Estimates, from a fitted model

# ML-estimated energy gap [eV]; ML-estimated polycrystalline bulk modulus [GPa]; ML-estimated melting temperature T_m [K]; ML-estimated ε_0
NaGaS₂ = 3.55 36 1167 9.0
Be₀.₃₁Zn₀.₆₉O = 4.23 160 1940 8.1
SbCdSe₃ = 1.42 34 880 39.6
Na₄Li₉Ta₄S₁₂ = 1.69 45 1243 11.0
TmHf₃N₅ = 1.66 210 2801 39.9
K0.06Cs0.94CeS2 = 2.60 38 1816 11.3
Al₀.₀₉In₀.₉₁P = 1.57 71 1272 12.2
tetragonal SrAgSH (P4/nmm) = 2.25 47 1102 15.9